Q: What does ML-DFT (r2SCAN) give for Ba3Sr8Zn3 (space group Immm, no. 71)?
A: The Q_LSP (−ε′/ε″) at 633 nm is 0.99.

Task: estimate the ML-DFT (r2SCAN) result for DyMg2ZrCu4 (space group P4/mmm).
Answer: Q_LSP (−ε′/ε″) at 633 nm 0.34